A fitted model's guesses for materials that may not exist.

ML-r2SCAN shifted to the HSE06 gap run on LiNpSiGe4O13 (P-1) finished: refractive index at 589 nm = 1.79
ML-r2SCAN shifted to the HSE06 gap run on ErCu₃O₂(SeO₃)₂Br (Pmmn, orthorhombic) finished: refractive index at 589 nm = 2.06
ML-r2SCAN shifted to the HSE06 gap run on thulium vanadate (Fddd, orthorhombic) finished: refractive index at 589 nm = 2.11
ML-r2SCAN+U shifted to the HSE06 gap run on LaCrF₆ (Fm-3m, cubic) finished: refractive index at 589 nm = 1.43
ML-r2SCAN+U+rVV10 shifted to the HSE06 gap run on K2NaVF6 (Fm-3m) finished: refractive index at 589 nm = 1.45
ML-r2SCAN+rVV10 shifted to the HSE06 gap run on C₈Li₇IO (Cc, monoclinic) finished: refractive index at 589 nm = 2.13
ML-r2SCAN+rVV10 shifted to the HSE06 gap run on Tl₂HgHfCl₈ (P-1, triclinic) finished: refractive index at 589 nm = 2.03
ML-r2SCAN shifted to the HSE06 gap + spin-orbit coupling run on KAgTeCl₆ (P312, trigonal) finished: refractive index at 589 nm = 2.05
ML-r2SCAN+U shifted to the HSE06 gap run on Sc₅Ge₂O₁₂ (P1, triclinic) finished: refractive index at 589 nm = 2.27
ML-r2SCAN+rVV10 shifted to the HSE06 gap run on Mn₂ZrSe₄ (P4₁22, tetragonal) finished: refractive index at 589 nm = 3.52
ML-r2SCAN shifted to the HSE06 gap run on Na3V2RuO6 (C2/m) finished: refractive index at 589 nm = 2.18
ML-r2SCAN shifted to the HSE06 gap run on CsMg3ZnP3 (Pmm2) finished: refractive index at 589 nm = 2.89
ML-r2SCAN shifted to the HSE06 gap run on yttrium mononitride (Fm-3m, cubic) finished: refractive index at 589 nm = 3.06
ML-r2SCAN shifted to the HSE06 gap run on Ba2Zn3F10 (C2/m) finished: refractive index at 589 nm = 1.55
ML-r2SCAN shifted to the HSE06 gap + spin-orbit coupling run on K₃TlIn₅Br₆Cl₃ (C2/m, monoclinic) finished: refractive index at 589 nm = 2.33
ML-r2SCAN+rVV10 shifted to the HSE06 gap run on C₁₂H₁₇N₃O₂S (Pc, monoclinic) finished: refractive index at 589 nm = 1.78
ML-r2SCAN+rVV10 shifted to the HSE06 gap run on KAgUTe₃ (Cmc2₁, orthorhombic) finished: refractive index at 589 nm = 3.19
ML-r2SCAN shifted to the HSE06 gap run on WO₂(SeO₃) (Cc, monoclinic) finished: refractive index at 589 nm = 2.21
ML-r2SCAN shifted to the HSE06 gap run on AgMn(TeO4)2 (P-1) finished: refractive index at 589 nm = 2.35
ML-r2SCAN+rVV10 shifted to the HSE06 gap run on S₂₂H₃₆CoN₆O₁₂ (R3, rhombohedral) finished: refractive index at 589 nm = 1.78
ML-r2SCAN+U shifted to the HSE06 gap run on NiCuO₂(OH) (Cmc2₁, orthorhombic) finished: refractive index at 589 nm = 2.48
ML-r2SCAN shifted to the HSE06 gap run on CaZn(PO₄)(OH) (P2₁2₁2₁, orthorhombic) finished: refractive index at 589 nm = 1.70
ML-r2SCAN+U shifted to the HSE06 gap run on InFeO₃ (R3c, rhombohedral) finished: refractive index at 589 nm = 2.25
ML-r2SCAN+rVV10 shifted to the HSE06 gap run on BaAl₂Te₄ (I422, tetragonal) finished: refractive index at 589 nm = 2.73